Machine-learning estimates, not calculations

Within ML-HSE06, a complex of calcium replacing an indium atom and a hydrogen atom at an interstitial site in c-In2O3 is found to have a binding energy of the complex formed via Ca_In(0) + H_i(+1) → Ca_In–H_i(+1) of 0.46 eV.